Surrogate-model predictions

surrogate HSE06 run on m-HfO2, vanadium in an interstitial position next to P replacing Hf (remark: shallow levels aren't counted) finished: transition level ε(3−/2−) measured from the VBM = 5.23 eV
ML-HSE06 run on β-Ga2O3 (space group C2/m), Fe substituting for Ga as a nearest neighbour of substitutional As on the O site (remark: shallow levels aren't counted) finished: transition level above valence band (+6/+5) = 0.54 eV